Machine-learning estimates for real and hypothetical materials.

[ML-r2SCAN+rVV10 shifted to the HSE06 gap] C12H11I2N5O2 (space group P-1): 589 nm refractive index = 2.06
[ML-r2SCAN shifted to the HSE06 gap] orthorhombic Bi₂Cr₃O₁₂ (space group Fddd, orthorhombic): 589 nm refractive index = 2.51
[ML-r2SCAN shifted to the HSE06 gap] NbON (space group C2/m): 589 nm refractive index = 2.86
[ML-r2SCAN+rVV10 shifted to the HSE06 gap] Te16H12O5S (space group P-1): 589 nm refractive index = 3.50
[ML-r2SCAN shifted to the HSE06 gap] Na4Y3LaS8 (space group R-3m): 589 nm refractive index = 2.31
[ML-r2SCAN+rVV10 shifted to the HSE06 gap] NpO2I (space group Cmcm): 589 nm refractive index = 2.71
[ML-r2SCAN+U shifted to the HSE06 gap] monoclinic Sr₂CdO₄ (space group P2₁/c, monoclinic): 589 nm refractive index = 1.96
[ML-r2SCAN+rVV10 shifted to the HSE06 gap] sulvanite-type Cu₃TaTe₄: 589 nm refractive index = 3.70